{"compound": "Zn2AlO2N", "space_group": "Pca21", "method": "ML-r2SCANh", "electronic part of the relative permittivity (εel)": 3.9}
{"compound": "ZnSc2S4 (zinc scandium sulfide)", "space_group": "C2/m", "method": "ML-r2SCANh", "electronic part of the relative permittivity (εel)": 6.6}
{"compound": "Sr30Al3Sn4N17 (strontium aluminum tin nitride)", "space_group": "P1", "method": "ML-r2SCAN", "electronic part of the relative permittivity (εel)": 9}
{"compound": "K2SiSnTe2", "space_group": "Fm-3", "method": "ML-r2SCAN and r2SCAN+rVV10", "electronic part of the relative permittivity (εel)": 6.6}
{"compound": "CsSmZnTe3 (cesium samarium zinc telluride)", "space_group": "Cmcm", "method": "ML-r2SCAN+U and PBEsol+U", "electronic part of the relative permittivity (εel)": 6.5}
{"compound": "Zn7(CN2)6(OH)Cl", "space_group": "Imm2", "method": "ML-r2SCAN", "high-frequency dielectric constant ε∞ (r2SCAN)": 3.3}
{"compound": "C16H17NO4SZn", "space_group": "P21", "method": "ML-r2SCAN and r2SCAN+rVV10", "electronic part of the relative permittivity (εel)": 2.9}
{"compound": "SrH(OH)", "space_group": "P21/m", "method": "ML-HSE06", "electronic part of the relative permittivity (εel)": 2.9}
{"compound": "RbGeB3O7", "space_group": "P-1", "method": "ML-HSE06", "electronic part of the relative permittivity (εel)": 2.5}
{"compound": "CaZr(SeO4)3", "space_group": "R3c", "method": "ML-HSE06", "electronic part of the relative permittivity (εel)": 2.5}
{"compound": "Zn2Al2S5 (zinc aluminum sulfide)", "space_group": "C2", "method": "ML-r2SCAN", "electronic part of the relative permittivity (εel)": 4.8}
{"compound": "AuScW2O8 (gold scandium tungsten oxide)", "space_group": "P2/c", "method": "ML-HSE06", "electronic part of the relative permittivity (εel)": 4.8}
{"compound": "CoGe", "space_group": "P213", "method": "ML-r2SCAN0", "electronic part of the relative permittivity (εel)": 19}
{"compound": "Sr2Ag2SeSH2", "space_group": "P4mm", "method": "ML-HSE06", "electronic part of the relative permittivity (εel)": 5.7}
{"compound": "Sr3CuAs4O10", "space_group": "C2/m", "method": "ML-HSE06", "electronic part of the relative permittivity (εel)": 3.3}
{"compound": "K2Na4Nd3Ga3O15", "space_group": "P-1", "method": "ML-HSE06", "electronic part of the relative permittivity (εel)": 2.9}